At the ML-r2SCAN+rVV10 level, Ba₃SnO(100) [Pm3̄m]/AgScO₂(011̄2) [R3̄m] (remark: this method failed a lab check) shows a work of separation W_sep of 1.3 J/m2.
At the ML-r2SCAN+rVV10 level, I-42d AgGaSe2(101) on Fm-3m CaTe(100), fit 2 (remark: this method failed a lab check) shows a work of separation W_sep of 0.4 J/m2.
According to ML-r2SCAN+rVV10, TmMg(100) [Pm3̄m]/Lu₂Ge₂O₇(010) [C2/m], fit 2 (remark: this method failed a lab check) has a work of separation W_sep of 2.9 J/m2.
According to ML-r2SCAN+rVV10, RbBr(100) [Fm3̄m]/Au(111) [Fm3̄m] (remark: this method failed a lab check) has a work of separation W_sep of 0.5 J/m2.